Estimated by a model fitted to DFT

formula & functional & remark & ideal work of separation [J/m²] \\
\hline
trigonal Tm$_{2}$O$_{2}$S(01$\bar{1}$1)/pyroxene-type BiGaO$_{3}$(001) & ML-estimated r2SCAN+rVV10 & - & 1.02 \\
Sc(0001)/Ti-terminated CaTiO$_{3}$(010) stack & ML-estimated r2SCAN+rVV10 & this method failed a lab check: a work of adhesion's change between two substrates & 2.92 \\
P63/mmc Lu(0001) on Fd-3m Ti2C(110) & ML-estimated r2SCAN+rVV10 & - & 3.73 \\
hexagonal LaZn$_{5}$(10$\bar{1}$0)/cubic ZrN(100) & ML-estimated r2SCAN+rVV10 & - & 1.83 \\
tetragonal TiAl(101)/tetragonal Cu$_{2}$ZnSnSe$_{4}$(100) & ML-estimated r2SCAN+rVV10 & this method failed a lab check: work of separation & 2.12 \\
R-3m RbHoSe2(0001) on P63/mmc LaSeF(10-12) & ML-estimated r2SCAN+rVV10 & - & 0.49 \\
C2/m TiO(201) on Pm-3m Pd3Sn(110) & ML-estimated r2SCAN+rVV10 & - & 3.01 \\
tetragonal MnGa(001)/hexagonal Tc(10$\bar{1}$0) & ML-estimated r2SCAN+rVV10 & - & 4.58 \\
hexagonal AlB$_{2}$(10$\bar{1}$2)/tetragonal Ag$_{2}$BaGeS$_{4}$(001) & ML-estimated r2SCAN+rVV10 & this method failed a lab check: work of separation & 1.02 \\
RuAl(110)/NaTaO$_{3}$(120) stack & ML-estimated r2SCAN+rVV10 & this method failed a lab check: a work of adhesion's change between two substrates & 1.15 \\
A15 Nb$_{3}$Te(110)/cubic PdCu$_{3}$(110) & ML-estimated r2SCAN+rVV10 & - & 4.48 \\
CaCu5-type ThIr$_{5}$(10$\bar{1}$0)/rhombohedral NaInS$_{2}$(10$\bar{1}$4) & ML-estimated r2SCAN+rVV10 & this method failed a lab check: work of separation & 1.91 \\
bcc W(110)/tetragonal Sr$_{4}$P$_{2}$O(110) & ML-estimated r2SCAN+rVV10 & this method failed a lab check: work of separation & 0.82 \\
hexagonal WN(0001)/antifluorite Na$_{2}$Te(110) & ML-estimated r2SCAN+rVV10 & this method failed a lab check: work of separation & 1.26 \\
L12 VRh$_{3}$(100)/perovskite YScO$_{3}$(100) & ML-estimated r2SCAN+rVV10 & this method failed a lab check: work of separation & 2.23 \\
Fm-3m Co2MnSi(111) on Cmcm ScGe(010) & ML-estimated r2SCAN+rVV10 & - & 3.18 \\